Estimates for ideal, clean interfaces

## Fm-3m BaO(100) on R-3 CaMgC2O6(21-34)
ML-r²SCAN+rVV10 results
work of interfacial separation: 0.44 J m⁻²

## hexagonal Cr<sub>2</sub>AlC (0001) on a cubic NbRuSb (110) substrate
ML-r²SCAN+rVV10 results
remark: this method failed a lab check: work of separation
work of interfacial separation: 4.09 J m⁻²

## cubic YSe (100) on an α-Ti<sub>3</sub>AlC<sub>2</sub> (0001) substrate
ML-r²SCAN+rVV10 results
work of interfacial separation: 2.11 J m⁻²

## Fm-3m PtIn2(111) on Fm-3m ZrB12(111)
ML-r²SCAN+rVV10 results
work of interfacial separation: 2.09 J m⁻²

## cubic SrPd<sub>2</sub> (100) on a fcc Au (110) substrate
ML-r²SCAN+rVV10 results
work of interfacial separation: 2.84 J m⁻²

## Fddd TiGe2(111) on Immm Ti3B4(001)
ML-r²SCAN+rVV10 results
work of interfacial separation: 3.06 J m⁻²

## orthorhombic Nb<sub>2</sub>B<sub>3</sub> (010) on a D03 Fe<sub>3</sub>Si (111) substrate
ML-r²SCAN+rVV10 results
work of interfacial separation: 5.12 J m⁻²

## trigonal Co<sub>2</sub>AlSi<sub>2</sub> (0001) on a monoclinic Ga<sub>2</sub>Se<sub>3</sub> (010) substrate
ML-r²SCAN+rVV10 results
remark: this method failed a lab check: work of separation
work of interfacial separation: 0.77 J m⁻²